Surrogate-model predictions

{"compound": "rhombohedral MoS₂(0001) covered by orthorhombic PtF₄(010)", "method": "surrogate r²SCAN+rVV10", "work of interfacial separation [J/m^2]": 0.4}
{"compound": "cubic ZnSe(111)A covered by hexagonal Pt₂Si₃(0001)", "method": "surrogate r²SCAN+rVV10", "remark": "this method failed a lab check: work of separation", "work of interfacial separation [J/m^2]": 1.2}
{"compound": "rhombohedral B(112̄0) covered by rhombohedral PdCoO₂(0001)", "method": "surrogate r²SCAN+rVV10", "remark": "this method failed a lab check: work of separation", "work of interfacial separation [J/m^2]": 4.7}
{"compound": "tetragonal Ta₂B(001) covered by hexagonal Ru(0001)", "method": "surrogate r²SCAN+rVV10", "work of interfacial separation [J/m^2]": 5.7}